Estimates for ideal, clean interfaces

formula & method & remark & ideal work of separation [J/m2] \\
\hline
monoclinic Nb2Se(100) on tetragonal Nb4O5(100) & ML-predicted r2SCAN+rVV10 & - & 2.4 \\
Im-3m V(110) on Fm-3m LiCl(100) & ML-predicted r2SCAN+rVV10 & this method failed a lab check: work of separation & 0.5 \\
cubic VN(100) on tetragonal Co2B(110) & ML-predicted r2SCAN+rVV10 & - & 3.5 \\
cubic Ir(111) on orthorhombic K2S3(110) & ML-predicted r2SCAN+rVV10 & this method failed a lab check: work of separation & 1.2 \\
tetragonal BiOF(001) on NaCl-type NdN(100) & ML-predicted r2SCAN+rVV10 & - & 1.3 \\
antifluorite Ir2P(100) on CsCl-type YAg(100) & ML-predicted r2SCAN+rVV10 & - & 4.8 \\
cubic YZn(100) on tetragonal Hf3Ge2(100) & ML-predicted r2SCAN+rVV10 & - & 3.3 \\
full-Heusler Co2MnSn(110) on face-centered cubic Au(111) & ML-predicted r2SCAN+rVV10 & - & 2.6 \\
monoclinic Pd7Se2(001) on rhombohedral NaHoS2(10-14) & ML-predicted r2SCAN+rVV10 & this method failed a lab check: work of separation & 1.2 \\
hexagonal Re(10-10) on body-centered cubic W(100) & ML-predicted r2SCAN+rVV10 & - & 5.7 \\
orthorhombic BaCO3(101) on tetragonal BiOBr(001) & ML-predicted r2SCAN+rVV10 & - & 0.2 \\
tetragonal NbRu(101) on rhombohedral AgInO2(11-20) & ML-predicted r2SCAN+rVV10 & this method failed a lab check: work of separation & 3 \\
orthorhombic FeB(210) on cubic RuGe(110) & ML-predicted r2SCAN+rVV10 & this method failed a lab check: work of separation & 2.8 \\
cubic Ir(111) on hexagonal Hf(10-10) & ML-predicted r2SCAN+rVV10 & - & 5.8 \\
hexagonal YCu5(0001) on proustite Ag3AsS3(11-20) & ML-predicted r2SCAN+rVV10 & this method failed a lab check: work of separation & 2.1 \\
Rh(111) bonded to C-ended W2C(110) (ζ-Fe2N type) & ML-predicted r2SCAN+rVV10 & this method has passed no lab check, and failed one on pairs that react & 4 \\
face-centered cubic Rh(110) on hexagonal LaGa2(10-12) & ML-predicted r2SCAN+rVV10 & - & 4 \\
rhombohedral RbLuO2(10-14) on orthorhombic CaTiO3(100) & ML-predicted r2SCAN+rVV10 & - & 0.9 \\
cubic ZrB12(110) on tetragonal CrO2(100) & ML-predicted r2SCAN+rVV10 & - & 3.1 \\
R-3c Ni3C(10-14) on Im-3m V(100) & ML-predicted r2SCAN+rVV10 & - & 6 \\
FeB-type TiB(101) on face-centered cubic Al(100) & ML-predicted r2SCAN+rVV10 & - & 3.5 \\
P-421c Pd4S(100) on P21/m HfS3(001) & ML-predicted r2SCAN+rVV10 & this method failed a lab check: work of separation & 1.1 \\
pyroxene-type BiGaO3(001) on rhombohedral MgTiO3(01-12) & ML-predicted r2SCAN+rVV10 & - & 1.6 \\
orthorhombic IrSi(101) on rhombohedral RbNdSe2(10-14) & ML-predicted r2SCAN+rVV10 & this method failed a lab check: work of separation & 1 \\
rhombohedral Ni3S2(01-12) on fcc Cu(111) & ML-predicted r2SCAN+rVV10 & - & 2.5 \\
cubic TbHg(111) on tetragonal ZnCN2(100) & ML-predicted r2SCAN+rVV10 & this method failed a lab check: work of separation & 2.1 \\
K(110) on NaTaO3(010) (orthorhombic perovskite structure) & ML-predicted r2SCAN+rVV10 & this method failed a lab check: a work of adhesion's change between two substrates & 0.7 \\
orthorhombic GeF2(011) on trigonal AlPO4(0001) & ML-predicted r2SCAN+rVV10 & - & 1.6 \\
trigonal Ta2C(01-11) on hexagonal GaN(0001)B & ML-predicted r2SCAN+rVV10 & this method failed a lab check: work of separation & 2.9 \\
Pm-3m YAg(100) on P6/mmm ScB2(11-20) & ML-predicted r2SCAN+rVV10 & - & 3.3 \\
I41/amd Sn(110) on P-3m1 CaMg2N2(0001) & ML-predicted r2SCAN+rVV10 & this method failed a lab check: work of separation & 0.9 \\
Li(110) on LaPO4(010) (monazite structure) & ML-predicted r2SCAN+rVV10 & this method failed a lab check: a work of adhesion's change between two substrates & 0.8 \\